- a-B$_{0.51}$Si$_{0.37}$Ba$_{0.12}$O$_{1.63}$: ML-r2SCAN+rVV10 (remark: a learned potential made the glass) density 2.7 g/cm³
- YMgGaGeO$_6$ [P1]: ML-r²SCAN static dielectric constant 13
- ZnS$_{0.9375}$Te$_{0.0625}$–Si$_{0.125}$Ge$_{0.875}$ heterointerface on InP(001): ML-HSE06 + spin-orbit coupling (remark: this method failed a lab check) electron barrier from the first layer into the second -0.3 eV
- SrAg2S2 [I41/amd], interstitial S: ML-HSE (remark: further charges may be stable) transition level above valence band (+1/0) 0.3 eV
- a-Si$_{0.66}$Ti$_{0.34}$O$_2$: an ML model of a learned potential density 2.6 g/cm³
- Fr$_2$SiS$_4$ [C2/m]: ML-r2SCAN+rVV10 mean electron effective mass 1.5 m_e
- GaZn(311) surface [Fm-3m]: ML-r²SCAN work function 4.2 eV
- half-Heusler TbPtSb, Ge dopant on a Sb site (Ge$_{Sb}$): ML-DD-RSH-CAM (remark: further charges may be stable; 4f levels left out) transition level above valence band (+1/0) 0.0 eV
- KTl$_2$LaS$_3$(10-2) surface [P2$_1$/m], from the bulk band edges: ML-r2SCAN+rVV10 ionization energy 4.3 eV
- Eu$_6$Si$_2$C [Fm-3m]: ML-r²SCAN shear modulus 25 GPa
- V-terminated V$_2$AlC (0001) (211 MAX structure) covered by Al (001): ML-r2SCAN+rVV10 (remark: this method failed a lab check) work of separation 4.2 J/m²
- tetragonal TiH$_2$ (112) deposited on pyrochlore Gd$_2$Sn$_2$O$_7$ (110): ML-r2SCAN+rVV10 with HSE06 band edges (remark: this method failed a lab check; 4f levels left out) electron barrier 1.0 eV